| formula | space group | case | functional | remark | result |
|---|---|---|---|---|---|
| LuNi₄As₂ | P4₂/mnm | neutral vacancy on the Lu sublattice, Lu-rich | ML-r²SCAN | - | defect formation energy 3.90 eV |
| Ru₂P/SiGe(100) contact | - | - | ML-r²SCAN | - | interface energy 0.42 J/m² |
| CePd3In2 | Pnma | - | ML-r²SCAN | - | predicted band gap 0.00 eV |
| Sc₆CoHf₂ | P6̄2m | - | ML-r²SCAN | - | energy of formation 0.00 eV/atom |
| RuGe4As4 | Pm | - | ML-r²SCAN | - | static permittivity 20.7 |
| Li2Ca3La9Zn2Sb7 | P-3m1 | - | ML-r2SCAN+rVV10 | - | plasma frequency 1.66 eV |
| CuAl2PN4 | Pmn21 | (110) surface | ML-r²SCAN | - | surface energy 1.86 J/m2 |
| crystalline Mo₃RhC₄ on top of a-HfO₂, with 2 interfacial O atoms per nm² | - | - | ML-r²SCAN | a learned potential made the glass; this method failed a lab check | effective work function 4.30 eV |
| Ru₃W | R3̄m | - | ML-r²SCAN | without LO-TO splitting | top optical phonon 226 cm-1 |
| Ag₂Fe₂Se₃S | C2 | vacancy on the Se sublattice | ML-HSE | further charges may be stable | transition level above valence band (0/-1) 1.19 eV |
| Ba₂Pt₄Sn₃As | P4̄m2 | - | ML-r²SCAN | - | plasma frequency 4.00 eV |
| Ti(0001) on BeO(11−20) (wurtzite structure) | - | - | ML-r2SCAN+rVV10 with HSE06 band edges | - | electron barrier 4.50 eV |
| Al2(CN2)3 | R-3c | at 300 K | ML-r²SCAN | - | isotopically pure lattice thermal conductivity 14.0 W/(m K) |
| Mg₄SrHf₅O₁₅ | R3̄m | - | ML-HSE | - | electronic permittivity 3.59 |
| LiI(110) on a CaNb₂O₆(010) substrate | - | - | ML-r2SCAN+rVV10 with HSE06 band edges | - | valence offset (film less substrate) 2.54 eV |
| Ir on BAs(001) | - | - | ML-r²SCAN | - | interface energy 1.10 J/m² |